Estimates for ideal, clean interfaces

We ran ML-predicted r2SCAN+rVV10 on P4/mcc TaTe4 (100) on a P6_3/mmc Tl (10-10) substrate and found that its work of separation per unit area is 0.65 J/m2.
We ran ML-predicted r2SCAN+rVV10 on Pnma CaSnO3 (010) on a Pnnm FeAs2 (010) substrate and found that its work of separation per unit area is 1.44 J/m2.